Machine-learning estimates, not calculations

| Crystal | Space group | System | Functional | Remark | Result |
|---|---|---|---|---|---|
| monoclinic HfO<sub>2</sub> | - | interstitial N atom neighboring a N-on-O substitution | surrogate HSE06 | - | E<sub>b</sub> for Fermi energy at the conduction band edge (energy cost of separating the pair) -0.56 eV |
| cubic Y2O3 | Ia-3 | Mg on Y's site next to interstitial vanadium (V, which isn't a vacancy) | ML-estimated HSE06 | - | E<sub>b</sub> for Mg<sub>Y</sub>′ + vanadium<sub>i</sub>′ ⇌ (Mg<sub>Y</sub>–vanadium<sub>i</sub>)′′ (energy cost of separating the pair) 0.11 eV |
| rocksalt TiC | - | C-vacancy-assisted migration of C-site Au | surrogate r²SCAN | - | migration barrier 4.47 eV |
| alpha-quartz SiO<sub>2</sub> | - | Si-on-O antisite neighboring a Lu-on-Si substitution | estimated HSE06 | - | E<sub>b</sub> for Fermi energy at the valence band edge (energy cost of separating the pair) 6.59 eV |
| wurtzite GaN | - | native N interstitial neighboring a C-on-N substitution | estimated HSE06 | shallow levels aren't counted | charge-state transition level (0/+2) referenced to the VBM 1.38 eV |
| rutile GeO<sub>2</sub> | #136 | Mg-on-Ge substitution neighboring a F-on-O substitution | ML-predicted HSE06 | - | E<sub>b</sub> for F<sub>O</sub><sup>•</sup> + Mg<sub>Ge</sub>′ ⇌ (F<sub>O</sub>–Mg<sub>Ge</sub>)<sup>×</sup> (energy cost of separating the pair) 1.17 eV |
| β-Si<sub>3</sub>N<sub>4</sub> | - | He diffusing interstitially, +2 charge state | surrogate r²SCAN | - | migration barrier 0.22 eV |
| diamond-cubic Ge | - | Ga diffusing interstitially, -1 charge state | surrogate r²SCAN | - | migration barrier 0.82 eV |
| SiC | F-43m | Mn migration by the interstitial mechanism, 3C, charge 0 | ML-predicted r²SCAN | - | migration barrier 2.44 eV |
| anatase TiO2 | I41/amd | Mg on Ti's site next to interstitial Cr | surrogate HSE06 | shallow levels aren't counted | charge-state transition level (+2/+4) under the CBM 2.28 eV |
| zinc-blende GaAs | F-43m | La on Ga's site next to Y on Ga's site | ML-estimated HSE06 | - | E<sub>b</sub> for La<sub>Ga</sub><sup>×</sup> + Y<sub>Ga</sub><sup>×</sup> ⇌ (La<sub>Ga</sub>–Y<sub>Ga</sub>)<sup>×</sup> (energy cost of separating the pair) -0.06 eV |
| cubic AlAs | - | Zr-on-Al substitution neighboring a N-on-As substitution | estimated HSE06 | shallow levels aren't counted | charge-state transition level (0/+1) referenced to the VBM 1.56 eV |
| HfSiO4 | I41/amd | Sb on Si's site next to interstitial H | ML-predicted HSE06 | - | E<sub>b</sub> for neutral pair from neutral constituents (energy cost of separating the pair) 3.89 eV |
| zincblende ZnSe | - | In diffusing interstitially, +1 charge state | ML-r²SCAN | - | migration barrier 0.94 eV |
| 2H-WS<sub>2</sub> | - | interstitial Be atom neighboring a Mg-on-W substitution | estimated HSE06 | - | E<sub>b</sub> for Mg<sub>W</sub>′′ + Be<sub>i</sub><sup>••</sup> ⇌ (Mg<sub>W</sub>–Be<sub>i</sub>)<sup>×</sup> (energy cost of separating the pair) 2.55 eV |
| theta-Al<sub>2</sub>O<sub>3</sub> | #12 | interstitial Cu atom neighboring a W-on-Al substitution | ML-estimated HSE06 | - | E<sub>b</sub> for Fermi energy at mid-gap (energy cost of separating the pair) -0.1 eV |
| rhombohedral perovskite AlLaO<sub>3</sub> | - | interstitial N atom neighboring a S-on-O substitution | ML-HSE06 | - | E<sub>b</sub> for Fermi energy at mid-gap (energy cost of separating the pair) 0.15 eV |
| ZnS | F-43m | Ti migration by the interstitial mechanism, zinc-blende, charge +1 | estimated r²SCAN | - | migration barrier 1.22 eV |
| wurtzite AlN | P63mc | Ca on Al's site next to interstitial Mn | surrogate HSE06 | shallow levels aren't counted | charge-state transition level (0/+1) referenced to the VBM 2.68 eV |
| monoclinic ZrO<sub>2</sub> | - | Zr-site vacancy neighboring a Ca-on-Zr substitution | surrogate HSE06 | - | E<sub>b</sub> for neutral pair from neutral constituents (energy cost of separating the pair) 1.23 eV |
| rocksalt TaC | - | C-vacancy-assisted migration of C-site Mn | ML-r²SCAN | - | migration barrier 4.07 eV |
| β-Ga<sub>2</sub>O<sub>3</sub> | #12 | Re-on-Ga substitution neighboring a C-on-O substitution | surrogate HSE06 | shallow levels aren't counted | charge-state transition level (-1/0) referenced to the VBM 3.96 eV |
| molybdenite (MoS<sub>2</sub>) | #194 | Li-on-Mo substitution neighboring a Be-on-Mo substitution | estimated HSE06 | shallow levels aren't counted | charge-state transition level (-3/-2) under the CBM 0.28 eV |
| diamond cubic Si | - | interstitial K atom neighboring substitutional P | ML-estimated HSE06 | shallow levels aren't counted | charge-state transition level (0/+2) under the CBM 0.26 eV |
| sinoite (Si<sub>2</sub>N<sub>2</sub>O) | - | interstitial K atom neighboring an Ag-on-Si substitution | ML-predicted HSE06 | - | E<sub>b</sub> for Ag<sub>Si</sub>′′ + K<sub>i</sub><sup>•</sup> ⇌ (Ag<sub>Si</sub>–K<sub>i</sub>)′ (energy cost of separating the pair) 2.23 eV |
| fluorite CaF<sub>2</sub> | - | native F interstitial neighboring a Hf-on-Ca substitution | ML-predicted HSE06 | - | E<sub>b</sub> for Hf<sub>Ca</sub><sup>×</sup> + F<sub>i</sub>′ ⇌ (Hf<sub>Ca</sub>–F<sub>i</sub>)′ (energy cost of separating the pair) 0.35 eV |
| rutile SnO<sub>2</sub> | #136 | interstitial Cr atom neighboring an As-on-O substitution | ML-estimated HSE06 | - | E<sub>b</sub> for As<sub>O</sub>′ + Cr<sub>i</sub><sup>•</sup> ⇌ (As<sub>O</sub>–Cr<sub>i</sub>)<sup>×</sup> (energy cost of separating the pair) 1.14 eV |
| zincblende CdTe | - | Cr diffusing interstitially, +3 charge state | ML-predicted r²SCAN | - | migration barrier 0.97 eV |
| monoclinic ZnGaInO<sub>4</sub> | #10 | interstitial Li atom neighboring an interstitial Cr atom, ordered alloy phase | estimated HSE06 | shallow levels aren't counted | charge-state transition level (+3/+4) under the CBM 2.12 eV |
| cuprite Cu<sub>2</sub>O | - | Co diffusing interstitially, +3 charge state | ML-predicted r²SCAN | - | migration barrier 0.95 eV |
| monoclinic ordered Hf<sub>0.5</sub>Zr<sub>0.5</sub>O<sub>2</sub> | #7 | Hf-site vacancy neighboring a La-on-Zr substitution, ordered alloy phase | ML-predicted HSE06 | - | E<sub>b</sub> for neutral pair from neutral constituents (energy cost of separating the pair) 1.36 eV |
| alpha-SnO | P4/nmm | K on Sn's site next to interstitial Co | ML-predicted HSE06 | - | E<sub>b</sub> for K<sub>Sn</sub>′ + Co<sub>i</sub><sup>••</sup> ⇌ (K<sub>Sn</sub>–Co<sub>i</sub>)<sup>•</sup> (energy cost of separating the pair) 0.63 eV |